Surrogate-model predictions

Task: estimate the ML-estimated DFT-HSE06 result for the vanadium interstitial paired with a substitutional indium dopant in Si.
Answer: association energy ((In_Si-vanadium_i)^1+ from In_Si^1- + vanadium_i^2+, energy cost of separating the pair) 1.12 eV

Task: estimate the ML-estimated DFT-HSE06 result for Re migration by the interstitial mechanism in GaN in P63mc (wurtzite, charge +4).
Answer: migration barrier 1.74 eV